crystal  symmetry  functional  modulus of rigidity (G) [GPa]
AlB$_3$Ba$_3$Cr$_2$O$_{12}$  Cccm  ML-r²SCAN  66